Estimated by a model fitted to DFT

| Formula | Method | Remark | W_sep [J/m²] |
|---|---|---|---|
| tetragonal NbIr(110) deposited on cubic FeRh(110) | surrogate r2SCAN+rVV10 | - | 4.7 |
| Cmcm TaB(111) on I4/mmm Pa(110) | surrogate r2SCAN+rVV10 | - | 4.3 |
| P-3m1 Ta2C(01-11) on F-43m CdS(100) | surrogate r2SCAN+rVV10 | this method failed a lab check: work of separation | 2.4 |
| cubic Co2MnSi(111) deposited on cubic SrHg(110) | surrogate r2SCAN+rVV10 | - | 2.4 |
| hexagonal V2GaC(0001) deposited on rhombohedral RbLaO2(10-14) | surrogate r2SCAN+rVV10 | this method failed a lab check: work of separation | 0.8 |
| cubic Yb(110) deposited on cubic Rh(111) | surrogate r2SCAN+rVV10 | - | 3 |
| Im-3m Nb(110) on Fm-3m Pd(111) | surrogate r2SCAN+rVV10 | - | 5 |
| orthorhombic Cr3C2(100) deposited on cubic ThTe(110) | surrogate r2SCAN+rVV10 | - | 3.5 |
| cubic HfW2(110) deposited on orthorhombic GeSe(001) | surrogate r2SCAN+rVV10 | this method failed a lab check: work of separation | 3.4 |
| interface between Sr(111) and NbN(110) (rock salt type) | surrogate r2SCAN+rVV10 | this method has passed no lab check, and failed one on pairs that react | 2.4 |
| I4/mmm Sr2TiO4(001) on I41/a CaWO4(001) | surrogate r2SCAN+rVV10 | - | 0.8 |
| tetragonal MgGeP2(001) deposited on orthorhombic CaZrO3(010) | surrogate r2SCAN+rVV10 | - | 1.2 |
| monoclinic TaSe3(10-1) deposited on cubic PbS(110) | surrogate r2SCAN+rVV10 | this method failed a lab check: work of separation | 0.3 |
| tetragonal Mo2B(001) deposited on orthorhombic BaCO3(101) | surrogate r2SCAN+rVV10 | this method failed a lab check: work of separation | 0.8 |
| interface between K(110) and Ca-terminated CaSnO3(010) (orthorhombic perovskite type) | surrogate r2SCAN+rVV10 | this method failed a lab check: a work of adhesion's change between two substrates | 0.5 |
| cubic BaZrO3(110) deposited on tetragonal AlInAs2(100) [zincblende (110)] | surrogate r2SCAN+rVV10 | - | 1.7 |
| tetragonal PbTiO3(100) deposited on tetragonal Rb2HgO2(001) | surrogate r2SCAN+rVV10 | - | 1.7 |
| trigonal SrMg2N2(0001) deposited on hexagonal Li3As(0001) | surrogate r2SCAN+rVV10 | - | 1 |
| tetragonal Ta2Si(112) deposited on hexagonal MgTe(10-10) | surrogate r2SCAN+rVV10 | this method failed a lab check: work of separation | 1.6 |
| orthorhombic ZrPtGe(001) deposited on cubic Mg2Si(111) | surrogate r2SCAN+rVV10 | this method failed a lab check: work of separation | 2.1 |
| orthorhombic CrB4(101) deposited on cubic YPd3(110) | surrogate r2SCAN+rVV10 | - | 3.1 |
| cubic Pd(100) deposited on rhombohedral CdCN2(01-12) | surrogate r2SCAN+rVV10 | this method failed a lab check: work of separation | 1.3 |
| Y(0001) on LiTaO3(10−10) (lithium niobate structure) | surrogate r2SCAN+rVV10 | this method failed a lab check: a work of adhesion's change between two substrates | 2.1 |
| interface between TiAl(101) and Ti-terminated Ti3AlC2(0001) (312 MAX type) | surrogate r2SCAN+rVV10 | this method has passed no lab check, and failed one on pairs that react | 3.9 |